Surrogate-model predictions

HfSi(001) (Pnma)/Ta(100) (Im$\bar{3}$m) | ML-r2SCAN+rVV10 | work of separation 4 J/m²
Pd$_{4}$Se(100) (P$\bar{4}$2$_{1}$c)/CuAu(101) (P4/mmm) | ML-r2SCAN+rVV10 | work of separation 3 J/m²
MgB$_{2}$(0001) (P6/mmm)/6H SiC(0001)B | ML-r2SCAN+rVV10 (remark: this method failed a lab check: work of separation) | work of separation 4.19 J/m²
BaPd(111) (Cmcm)/SnO(001) (P4/nmm) | ML-r2SCAN+rVV10 (remark: this method failed a lab check: work of separation) | work of separation 0.76 J/m²
Pm-3m SrHg(110) on R-3m Ti5Al2C3(0001) | ML-r2SCAN+rVV10 | work of separation 2.14 J/m²
R-3m MoB2(10-14) on Cmcm TiSi2(001) | ML-r2SCAN+rVV10 | work of separation 2.85 J/m²
CdZnTe$_{2}$(001) (P$\bar{4}$m2) [zincblende (100)]/AlSb(110) (F$\bar{4}$3m) | ML-r2SCAN+rVV10 | work of separation 0.5 J/m²
Fm-3m Rh(111) on P-31m CdAs2O6(10-11) | ML-r2SCAN+rVV10 (remark: this method failed a lab check: work of separation) | work of separation 1.57 J/m²
P63/mmc Ho(10-10) on Im-3m Nb(110) | ML-r2SCAN+rVV10 | work of separation 3.28 J/m²
I4/mmm OsAl2(001) on P63/mmc BaAgP(10-10) | ML-r2SCAN+rVV10 | work of separation 1.41 J/m²
HfSiS(001) (P4/nmm)/Sc$_{4}$C$_{3}$(100) (I$\bar{4}$3d) | ML-r2SCAN+rVV10 (remark: this method failed a lab check: work of separation) | work of separation 1.43 J/m²
film of RuAl(110) on SrO(110) (rock salt structure) | ML-r2SCAN+rVV10 (remark: this method failed a lab check: a work of adhesion's change between two substrates) | work of separation 1.46 J/m²
Nb$_{3}$Sn(110) (Pm$\bar{3}$n)/NdGaO$_{3}$(100) (Pnma) | ML-r2SCAN+rVV10 (remark: this method failed a lab check: work of separation) | work of separation 2.86 J/m²
V$_{3}$Sb(110) (Pm$\bar{3}$n)/YAg(110) (Pm$\bar{3}$m) | ML-r2SCAN+rVV10 | work of separation 3.26 J/m²
NdCd(100) (Pm$\bar{3}$m)/LiI(100) (Fm$\bar{3}$m) | ML-r2SCAN+rVV10 (remark: this method failed a lab check: work of separation) | work of separation 0.53 J/m²
TaN(10$\bar{1}$0) (P$\bar{6}$2m)/Ba$_{3}$As$_{2}$O$_{8}$(0001) (R$\bar{3}$m) | ML-r2SCAN+rVV10 (remark: this method failed a lab check: work of separation) | work of separation 2.08 J/m²